Surrogate-model predictions

film of Sc(0001) on fluorite-type CoSi2(111)
functional: ML-r2SCAN+rVV10
remark: this method has passed no lab check, and failed one on pairs that react
work of separation: 3.93 J/m²

fcc Co(110) deposited on cubic Mg2Sn(110)
functional: ML-r2SCAN+rVV10
remark: this method failed a lab check: work of separation
work of separation: 2.29 J/m²

I4/mmm Ba4As2O(001) on C2/m Y2Si2O7(110)
functional: ML-r2SCAN+rVV10
work of separation: 0.85 J/m²

rock-salt ThP(100) deposited on hexagonal LaZn5(10-10)
functional: ML-r2SCAN+rVV10
work of separation: 1.87 J/m²

cubic NiAl(111) deposited on tetragonal La2O2Te(101)
functional: ML-r2SCAN+rVV10
remark: this method failed a lab check: work of separation
work of separation: 1.25 J/m²

cubic Rb2PtCl6(100) deposited on cubic BAs(110)
functional: ML-r2SCAN+rVV10
work of separation: 0.19 J/m²

orthorhombic TiGe2(111) deposited on monoclinic In2Ge2O7(010)
functional: ML-r2SCAN+rVV10
remark: this method failed a lab check: work of separation
work of separation: 1.36 J/m²

rhombohedral BaNiF6(11-20) deposited on rhombohedral Al4C3(0001)
functional: ML-r2SCAN+rVV10
work of separation: 1.83 J/m²

film of Li(110) on Ti-ended 211 MAX-type Ti2SC(0001)
functional: ML-r2SCAN+rVV10
remark: this method has passed no lab check, and failed one on pairs that react
work of separation: 2.15 J/m²

cubic Mg2Sn(110) deposited on cubic CaF2(110)
functional: ML-r2SCAN+rVV10
work of separation: 0.71 J/m²

cubic MgAg(100) deposited on orthorhombic LiC(101)
functional: ML-r2SCAN+rVV10
remark: this method failed a lab check: work of separation
work of separation: 0.95 J/m²

α2-Ti3Al(10-10) deposited on orthorhombic Si2N2O(100)
functional: ML-r2SCAN+rVV10
remark: this method failed a lab check: work of separation
work of separation: 4.19 J/m²

tetragonal CuAlSe2(110) deposited on trigonal Si3N4(10-10)
functional: ML-r2SCAN+rVV10
work of separation: 1.84 J/m²

Fm-3m Al(110) on P-3m1 Co2AlSi2(01-11)
functional: ML-r2SCAN+rVV10
work of separation: 2.46 J/m²

film of Ga(010) on wurtzite-type BeO(10−10)
functional: ML-r2SCAN+rVV10
remark: this method failed a lab check: a work of adhesion's change between two substrates
work of separation: 0.37 J/m²

tetragonal Ta2B(211) deposited on cubic LiCl(100)
functional: ML-r2SCAN+rVV10
remark: this method failed a lab check: work of separation
work of separation: 0.6 J/m²

P6/mmm LaGa2(0001) on P63/mmc Ti3Al(10-10)
functional: ML-r2SCAN+rVV10
work of separation: 3.39 J/m²

trigonal Ti2O(10-10) deposited on tetragonal La2Pd2O5(110)
functional: ML-r2SCAN+rVV10
remark: this method failed a lab check: work of separation
work of separation: 5.33 J/m²

film of Sr(111) on rock salt-type ZrC(110)
functional: ML-r2SCAN+rVV10
remark: this method has passed no lab check, and failed one on pairs that react
work of separation: 2.39 J/m²

P-3m1 Ta2C(10-10) on P4/mmm FePt(001)
functional: ML-r2SCAN+rVV10
work of separation: 6.37 J/m²

CsCl-type NdCd(111) deposited on corundum-type Mg4Nb2O9(0001)
functional: ML-r2SCAN+rVV10
remark: this method failed a lab check: work of separation
work of separation: 2.07 J/m²

R-3m Sr2NBr(0001) on I4/mmm Bi2O2Te(112)
functional: ML-r2SCAN+rVV10
work of separation: 0.39 J/m²

Pm-3m Ni3Ge(100) on Fm-3m Au(111)
functional: ML-r2SCAN+rVV10
work of separation: 3.68 J/m²

orthorhombic ScGe2(010) deposited on P-AuBr(001)
functional: ML-r2SCAN+rVV10
remark: this method failed a lab check: work of separation
work of separation: 1.46 J/m²